Q: What does ML-r²SCAN + spin-orbit coupling give for At8C16O5F8 [P-1]?
A: The magnitude of the valence-band spin splitting is 0.00 meV.

Q: What does ML-r²SCAN + spin-orbit coupling give for Ba2CaIn2As4 [C2/m]?
A: The magnitude of the valence-band spin splitting is 0.00 meV.

Q: What does ML-r²SCAN + spin-orbit coupling give for barium gadolinium magnesium oxide (BaGd2MgO5) [P4/mbm]?
A: The magnitude of the valence-band spin splitting is 0.00 meV.

Q: What does ML-r²SCAN + spin-orbit coupling give for potassium barium plutonium oxide (K2BaPuO6) [Fm-3m]?
A: The magnitude of the valence-band spin splitting is 0.00 meV.

Task: estimate the ML-r²SCAN + spin-orbit coupling result for CsBe2PH2 [Cmcm].
Answer: magnitude of the valence-band spin splitting 0.00 meV

Task: estimate the ML-r²SCAN + spin-orbit coupling result for Si13H9PuN2O6 [P42mc].
Answer: magnitude of the valence-band spin splitting 0.15 meV

Task: estimate the ML-r²SCAN + spin-orbit coupling result for LaIBrF [R3m].
Answer: magnitude of the valence-band spin splitting 0.30 meV

Task: estimate the ML-r²SCAN + spin-orbit coupling result for ordered Mg0.5Cd0.5Te [Pm].
Answer: magnitude of the valence-band spin splitting 0.11 meV

Q: What does ML-r²SCAN + spin-orbit coupling give for BaC(BO3)2 [C2/c]?
A: The magnitude of the valence-band spin splitting is 0.00 meV.

Q: What does ML-r²SCAN + spin-orbit coupling give for silver zinc aluminum sulfide (AgZn2AlS4) [I-42m]?
A: The magnitude of the valence-band spin splitting is 4.89 meV.

Q: What does ML-r²SCAN + spin-orbit coupling give for C13H9FN2O4 [P21]?
A: The magnitude of the valence-band spin splitting is 0.01 meV.

Q: What does ML-r²SCAN + spin-orbit coupling give for ordered Cs1.5K0.5WS4 [P-3m1]?
A: The magnitude of the valence-band spin splitting is 0.00 meV.

Task: estimate the ML-r²SCAN + spin-orbit coupling result for Mg7HO7F [P-1].
Answer: magnitude of the valence-band spin splitting 0.00 meV

Q: What does ML-r²SCAN + spin-orbit coupling give for strontium titanium oxide (SrTi2O5) [C2]?
A: The magnitude of the valence-band spin splitting is 0.23 meV.

Q: What does ML-r²SCAN + spin-orbit coupling give for GdIn3O6 [Ia-3]?
A: The magnitude of the valence-band spin splitting is 0.00 meV.

Task: estimate the ML-r²SCAN + spin-orbit coupling result for TcSi23O48 [P1].
Answer: magnitude of the valence-band spin splitting 0.01 meV

Task: estimate the ML-r²SCAN + spin-orbit coupling result for Si6H8ClNO [P1].
Answer: magnitude of the valence-band spin splitting 0.11 meV

Task: estimate the ML-r²SCAN + spin-orbit coupling result for Ca3AlZn3As3H6 [Pc].
Answer: magnitude of the valence-band spin splitting 0.12 meV

Task: estimate the ML-r²SCAN + spin-orbit coupling result for Zn7Yb6SF30 [R-3].
Answer: magnitude of the valence-band spin splitting 0.01 meV

Q: What does ML-r²SCAN + spin-orbit coupling give for Bi3Sb11Se22S2 [Pc]?
A: The magnitude of the valence-band spin splitting is 10.32 meV.

Q: What does ML-r²SCAN + spin-orbit coupling give for Se14H10Cl2Br2O [P-1]?
A: The magnitude of the valence-band spin splitting is 0.00 meV.

Q: What does ML-r²SCAN + spin-orbit coupling give for Mn3CrGe3AsO13 [C2/m]?
A: The magnitude of the valence-band spin splitting is 0.00 meV.

Q: What does ML-r²SCAN + spin-orbit coupling give for nabimusaite (KCa12Si4O18(SO4)2F)?
A: The magnitude of the valence-band spin splitting is 0.00 meV.

Q: What does ML-r²SCAN + spin-orbit coupling give for ordered Cs0.5Na0.5ZnH3 [C2/c]?
A: The magnitude of the valence-band spin splitting is 0.00 meV.

Q: What does ML-r²SCAN + spin-orbit coupling give for francium sodium rhodium fluoride (Fr2NaRh3F12) [Cm]?
A: The magnitude of the valence-band spin splitting is 7.86 meV.

Task: estimate the ML-r²SCAN + spin-orbit coupling result for ordered Mg0.2Hg0.4Zn0.4Se [I-4m2].
Answer: magnitude of the valence-band spin splitting 0.18 meV

Task: estimate the ML-r²SCAN + spin-orbit coupling result for C13H21Br2FN2Pd [P-1].
Answer: magnitude of the valence-band spin splitting 0.00 meV

Q: What does ML-r²SCAN + spin-orbit coupling give for thallium bismuth chromium oxide (TlBiCr2O8) [P21]?
A: The magnitude of the valence-band spin splitting is 4.44 meV.

Task: estimate the ML-r²SCAN + spin-orbit coupling result for Rb3Zn6Ga3Se2S14 [I-42m].
Answer: magnitude of the valence-band spin splitting 0.06 meV

Q: What does ML-r²SCAN + spin-orbit coupling give for zinc lanthanum indium selenide (ZnLaInSe3) [P21/m]?
A: The magnitude of the valence-band spin splitting is 0.00 meV.

Q: What does ML-r²SCAN + spin-orbit coupling give for Ac(CN2)Cl [P21/m]?
A: The magnitude of the valence-band spin splitting is 0.00 meV.

Task: estimate the ML-r²SCAN + spin-orbit coupling result for beryllium lanthanum lithium selenide (BeLa4Li6Se10) [P-1].
Answer: magnitude of the valence-band spin splitting 0.00 meV